Estimates, from a fitted model

For each compound: ML-estimated relative permittivity; ML-estimated formation enthalpy per atom [eV/at.]; ML-estimated thermal conductivity [W m⁻¹ K⁻¹]; ML-estimated bulk modulus [GPa]; ML-estimated band-gap energy [electron-volts]
LiCo<sub>0.18</sub>Mn<sub>1.82</sub>O<sub>4</sub>, 12.8 -2.05 3.9 130 1.3
Rb<sub>2</sub>Ga<sub>2</sub>In<sub>2</sub>O<sub>7</sub>, 9.9 -2.02 3.6 90 3.4
ZrTa<sub>2</sub>ZnO<sub>8</sub>, 25.7 -3.06 2.3 190 4.4